Surrogate-model predictions for materials that may not exist (not calculations).

Compound, Space group, Method, Volume-normalized absorption cross section of a small nanosphere in water (400–700 nm) [μm²/μm³]
In7Ga3Ag2, P2/m, ML-DFT (r2SCAN), 6.1